Rough figures, taken from calculations and perturbed at random.

The approximate r2SCAN+rVV10 separation work for a film of InGaAs2(100) [P-4m2] [zincblende (110)] on MgTi2O5(001) [Cmcm] is 0.5 J/m2.
For reference, the approximate r2SCAN+rVV10 ideal work of separation (W_sep) for BeO(11−20) (wurtzite type) covered by Ag(001) (remark: this method failed a lab check: a work of adhesion's change between two substrates) is about 0.99 J/m2.
Approximate r2SCAN+rVV10 predicts the separation work for a film of Na2O(111) [Fm-3m] on WSe2(0001) [P63/mmc] to be 0.27 J/m2.
At the approximate r2SCAN+rVV10 level, the separation work for a film of NdZn(100) [Pm-3m] on CuMnAs(001) [P4/nmm] is 3.70 J/m2.
We consider a film of TiC(100) [Fm-3m] on Nb5Te4(110) [I4/m], for which the approximate r2SCAN+rVV10 separation work is about 1.05 J/m2.
With exchange and correlation described by approximate r2SCAN+rVV10, the ideal work of separation (W_sep) for Pb(111) on Sn-ended SrSnO3(010) (orthorhombic perovskite structure) (remark: this method failed a lab check: a work of adhesion's change between two substrates) is 1.02 J/m2.
Method: approximate r2SCAN+rVV10; property: separation work; structure: a film of ZnGeP2(110) [I-42d] on Rb3AuO(110) [Pm-3m]; value: about 0.28 J/m2.
Note that the approximate r2SCAN+rVV10 separation work for I222 Ag2BaSnSe4(010) on R3m InSe(0001) is 0.6 J/m2.
For Ti2N(111) (anti-rutile type) covered by Rh(001) (remark: this method failed its lab check), the ideal work of separation (W_sep) at the approximate r2SCAN+rVV10 level of theory is about 4.8 J/m2.
